Machine-learning estimates, not calculations

F-43m CdS(110) on Pmc21 InGaN2(100) [wurtzite (11-20)]
functional: ML-r²SCAN+rVV10
work per unit area to separate the interface into two free surfaces: 1.1 J/m2

film of Tl(0001) on Sn-terminated Ti$_{2}$SnC(0001)
functional: ML-r²SCAN+rVV10
remark: this method has passed no lab check, and failed one on pairs that react
reversible work per unit area to separate the interface into two free surfaces: 1.2 J/m2

PbS(111)/GaAs(111)B junction
functional: ML-r²SCAN+rVV10
work per unit area to separate the interface into two free surfaces: 1.2 J/m2

TiAl(001)/CrB$_{4}$(001) junction
functional: ML-r²SCAN+rVV10
work per unit area to separate the interface into two free surfaces: 5.4 J/m2

CuS$_{2}$(100)/ZrSi(010) junction
functional: ML-r²SCAN+rVV10
work per unit area to separate the interface into two free surfaces: 1.7 J/m2

SiC$_{2}$N$_{4}$(111)/Sr$_{3}$P$_{2}$O$_{8}$(0001) junction
functional: ML-r²SCAN+rVV10
work per unit area to separate the interface into two free surfaces: 1.2 J/m2

film of Cu(001) on HfSi$_{2}$(101)
functional: ML-r²SCAN+rVV10
remark: this method has passed no lab check, and failed one on pairs that react
reversible work per unit area to separate the interface into two free surfaces: 3 J/m2

film of Al(111) on Mo$_{2}$C(111)
functional: ML-r²SCAN+rVV10
remark: this method has passed no lab check, and failed one on pairs that react
reversible work per unit area to separate the interface into two free surfaces: 3.3 J/m2